crystal, space group, theory, ZPE [meV atom⁻¹]
Rb8Ba3SrU4Te16, Ibam, ML-r²SCAN+rVV10, 14.8
ZnMoO4, Cmcm, ML-DFT-r2SCAN, 69.1
YAl, Cmcm, ML-DFT-r2SCAN, 32.7
Mg3Be8CdTe8Se3S, Cmc2_1, ML-r²SCAN+rVV10, 46.2
Pt2AgSn4, R-3m, ML-DFT-r2SCAN, 19.8
AgCu2TaTe4, P-42m, ML-DFT-r2SCAN, 23.0
Sc3In2N5, Pm, ML-DFT-r2SCAN, 66.2
PdTiF6, R-3, ML-DFT-r2SCAN, 52.9
K3Nb2MoO9, P-3m1, ML-r²SCAN+U, 59.2
Mg2Ag3Sb3Te8, R3m, ML-r²SCAN+rVV10, 18.9
Sr2Ca5MgFeC9O27, Cm, ML-r²SCAN+U, 101
YSn4Al8, I4/mmm, ML-DFT-r2SCAN, 31.0